Machine-learning estimates, not calculations

Task: estimate the surrogate r2SCAN+rVV10 result for P21/c NdSe2(100) on Fm-3m MgS(100).
Answer: work of separation W_sep 0.37 J m⁻²

Q: What does surrogate r2SCAN+rVV10 give for the NdS(100) (Fm-3m)/CuAu3(111) (Pm-3m) interface?
A: The work of separation W_sep is 1.69 J m⁻².

Q: What does surrogate r2SCAN+rVV10 give for Pnma PdSi(111) on Fm-3m CaF2(111) (remark: this method failed a lab check: work of separation)?
A: The work of separation W_sep is 0.4 J m⁻².

Q: What does surrogate r2SCAN+rVV10 give for the ZnO(11-20) (P63mc)/Bi2GeO5(100) (Cmc21) interface?
A: The work of separation W_sep is 2.07 J m⁻².